Values estimated by a neural network for known or invented materials

Crystal	Method	Remark	Unrelaxed work of separation [J/m2]
crystalline Ta3VC4 gate on a-ZrO2, with 2 O/nm² at the interface	ML-r²SCAN	a learned potential made the glass	3.68
Al3Si gate on a-Al2O3	ML-r²SCAN	a learned potential made the glass	1.84
Tc gate on a-HfO2	ML-r²SCAN	a learned potential made the glass	2.63
Co3Pd gate on a-SiO2	ML-r²SCAN	a learned potential made the glass	0.61
crystalline Ta3HfN4 gate on a-HfO2	ML-r²SCAN	a learned potential made the glass	1.23
crystalline Zr3Mo gate on a-Al2O3	ML-r²SCAN	a learned potential made the glass	3.84
crystalline NiVN2 gate on a-HfSiO4	ML-r²SCAN	a learned potential made the glass	1.02
Y3W on amorphous Al2O3	ML-r²SCAN	a learned potential made the glass	3.63